Rough figures, taken from calculations and perturbed at random

| compound | space group | system | functional | complex binding energy (neutral pair from neutral constituents, positive if bound) [eV] |
|---|---|---|---|---|
| HfO2 (hafnium dioxide) | Pca21, #29 | pair made of a N dopant on an O site and a N dopant on an O site | approximate HSE | 1.54 |
| monoclinic zirconium oxide | P21/c, #14 | pair made of H at an interstitial site and a Sc dopant on a Zr site | approximate HSE | 5.24 |